ML estimates for possibly hypothetical materials (not calculations):

With ML-r²SCAN+SOC, we obtain for rhombohedral FrNa<sub>2</sub>Cu<sub>3</sub>As<sub>2</sub> (space group R-3m) a valence spin splitting coefficient α of 0.000 eV Å.
With ML-HSE06, we obtain for the (0 0 1) surface of monoclinic Rb<sub>2</sub>GeO<sub>3</sub> (space group C2/m) (from the bulk band edges) an electron affinity of 0.5 eV.
With ML-r2SCAN, we obtain for tetragonal Sc<sub>3</sub>Mg<sub>2</sub>Ru (space group P4/mmm) a reflectance (650 nm) of 56 %.
With ML-r2SCAN, we obtain for triclinic ZrOs<sub>8</sub>Pt (space group P-1) a reflectance (550 nm) of 63 %.
With ML-r²SCAN+rVV10, we obtain for MgF<sub>2</sub>(101) covered by Pb(001) (remark: this method failed a lab check) a contact angle of 115 degrees.
Calculations on N-terminated tungsten carbide-structured TaN(10−12) covered by Pd(001) with ML-r²SCAN+rVV10 yield a spacing of 1.5 Å.
With ML-r²SCAN+U, we obtain for triclinic CrCd<sub>3</sub>Cu<sub>3</sub>WO<sub>12</sub> (space group P-1) a distance to the next valence band of its spin of 0.02 eV.
With ML-r2SCAN, we obtain for ZrMoSi (space group Pmmn) an interband ε2 (2 eV) of 24.
With ML-r²SCAN+U, we obtain for FeHf(SeO4)3 (space group I41/amd) a distance to the next conduction band of its spin of 0.2 eV.
With ML-r2SCAN, we obtain for hexagonal TiAlGe<sub>2</sub>Ir<sub>2</sub>Pd (space group P-6m2) a resistivity times mean free path along worst axis of 23 ×10⁻¹⁶ Ω m².
Calculations on Gd3Ta3GaIr3Pd3 (space group Cmcm) with ML-r2SCAN yield a width of hyperbolic range of 0.00 eV.
With ML-r²SCAN+rVV10, we obtain for tetragonal SrSiP<sub>2</sub> (space group I-42d) a bulk over shear modulus of 2.2.
With ML-r2SCAN, we obtain for Sc2Cu3Ag20Sn5Ru10 (space group R-3m) a reflectance (450 nm) of 52 %.
With ML-r2SCAN, we obtain for orthorhombic Sr<sub>4</sub>NiPt<sub>3</sub> (space group Pmm2) an interband ε2 (2 eV) of 13.
Calculations on monoclinic SrCa<sub>2</sub>N<sub>2</sub>F<sub>12</sub> (space group P2<sub>1</sub>) with ML-r²SCAN+rVV10 yield a net magnetic moment of 0.00 μB/atom.
With ML-r2SCAN, we obtain for tetragonal Na<sub>5</sub>Tm<sub>4</sub>Ge<sub>4</sub>O<sub>16</sub>F (space group I-4) a vibrational free energy (600 K) of -64 meV/atom.